Properties predicted by machine learning for real and hypothetical materials (not calculations):

Q: What does ML-r2SCAN+rVV10 give for non-crystalline Ti0.71Te0.29O2 (remark: a learned potential made the glass)?
A: The modulus of elasticity is 84 GPa.

Q: What does ML-r2SCAN+rVV10 give for non-crystalline Ga34Ge21Se45 (remark: a learned potential made the glass)?
A: The modulus of elasticity is 49 GPa.

Q: What does ML-r2SCAN+rVV10 give for non-crystalline As43Ge10Se47 (remark: a learned potential made the glass)?
A: The modulus of elasticity is 17 GPa.

Q: What does ML-r2SCAN+rVV10 give for non-crystalline SiBCaOxNy (Si:B:Ca = 61:30:9, O:N = 46:54) (remark: a learned potential made the glass)?
A: The modulus of elasticity is 124 GPa.

Task: estimate the ML-r²SCAN result for a-Co83Ni12W5 (remark: a learned potential made the glass; the modulus is about 15% above a fully relaxed glass's).
Answer: modulus of elasticity 162 GPa

Q: What does ML-r2SCAN+rVV10 give for amorphous Si63Ge37 oxynitride with 74% N (remark: a learned potential made the glass)?
A: The modulus of elasticity is 170 GPa.

Q: What does ML-r2SCAN+rVV10 give for amorphous Sr62Nb38 oxide (remark: a learned potential made the glass)?
A: The modulus of elasticity is 57 GPa.

Task: estimate the ML-r2SCAN+rVV10 result for amorphous C66Ti26La8 oxide (remark: a learned potential made the glass).
Answer: modulus of elasticity 54 GPa

Q: What does ML-r2SCAN+rVV10 give for non-crystalline Ge41Sb21Se38 (remark: a learned potential made the glass)?
A: The modulus of elasticity is 34 GPa.

Q: What does ML-r2SCAN+rVV10 give for non-crystalline La0.54Hf0.42Y0.04O1.71 (remark: a learned potential made the glass)?
A: The modulus of elasticity is 100 GPa.

Q: What does ML-r2SCAN+rVV10 give for non-crystalline C-Si (40 at.% Si, balance C, 2.292 g/cm3) (remark: a learned potential made the glass)?
A: The modulus of elasticity is 188 GPa.

Task: estimate the ML-r²SCAN result for a-Fe73Mg27 (remark: a learned potential made the glass; the modulus is about 15% above a fully relaxed glass's).
Answer: modulus of elasticity 98 GPa

Q: What does ML-r2SCAN+rVV10 give for non-crystalline Hf0.81Ca0.19O1.81 (remark: a learned potential made the glass)?
A: The modulus of elasticity is 132 GPa.

Q: What does ML-r2SCAN+rVV10 give for amorphous In64C20N8O8 at 2.235 g/cm³ (remark: a learned potential made the glass)?
A: The modulus of elasticity is 74 GPa.

Task: estimate the ML-r2SCAN+rVV10 result for amorphous H51Si26N18O5 at 1.978 g/cm³ (remark: a learned potential made the glass).
Answer: modulus of elasticity 52 GPa

Q: What does ML-r2SCAN+rVV10 give for non-crystalline La61Sb24Te15 (remark: a learned potential made the glass)?
A: The modulus of elasticity is 44 GPa.